Estimates for ideal, clean interfaces

Formula; Method; Work of separation [J/m²]
Fm-3m ScN(100) on F-43m YNiSb(100); ML-estimated r²SCAN+rVV10; 1.32